Compound & Theory & Remark & Zero-frequency dielectric constant \\
\hline
non-crystalline Si$_{24.7}$Zr$_{8.7}$O$_{66.7}$ & ML-r2SCAN & a learned potential made the glass & 6.21 \\
non-crystalline Ti$_{17.7}$Ta$_{13.4}$O$_{68.9}$ & ML-r2SCAN & a learned potential made the glass & 24.7 \\
non-crystalline SiTe (atomic ratio Si:Te = 55:45) & ML-r2SCAN & a learned potential made the glass & 12.2 \\
amorphous Sb26As35Te29S10 & ML-r2SCAN & a learned potential made the glass & 31.9 \\
non-crystalline Ti$_{17.3}$Ge$_{16}$O$_{66.7}$ & ML-r2SCAN & a learned potential made the glass & 13.4 \\
amorphous Al73Zr16La11 oxide & ML-r2SCAN & a learned potential made the glass & 12.9 \\
amorphous Nb55La38Ta7 oxide & ML-r2SCAN & a learned potential made the glass & 22.3 \\
non-crystalline Al$_{15.6}$Hf$_{13.2}$Zr$_{11.2}$O$_{36}$N$_{24}$ & ML-r2SCAN & a learned potential made the glass & 19.4 \\
amorphous Si45N32C15H8 at 2.279 g/cm³ & ML-r2SCAN & a learned potential made the glass & 8.2 \\
amorphous La42Hf39B19 oxide & ML-r2SCAN & a learned potential made the glass & 19.3 \\
non-crystalline Nb$_{14}$Lu$_{9.4}$Hf$_{9.1}$O$_{67.4}$ & ML-r2SCAN & a learned potential made the glass & 18.9 \\
a-YSi (atomic ratio Y:Si = 63:37, mass density 2.617 g cm⁻³) & ML-r2SCAN & a learned potential made the glass & 17.4 \\
non-crystalline As$_3$Sb$_2$Te$_5$ & ML-r2SCAN & a learned potential made the glass & 34.4 \\
non-crystalline In$_{25.4}$Sn$_{10.4}$Zn$_{2.7}$O$_{61.5}$ & ML-r2SCAN & a learned potential made the glass & 15.8 \\
non-crystalline Al$_{30.6}$Lu$_6$La$_{2.4}$Mg$_{1.2}$O$_{59.8}$ & ML-r2SCAN & a learned potential made the glass & 10.5 \\
non-crystalline Nb$_{25.4}$Mg$_{5.6}$O$_{69}$ & ML-r2SCAN & a learned potential made the glass & 21.3 \\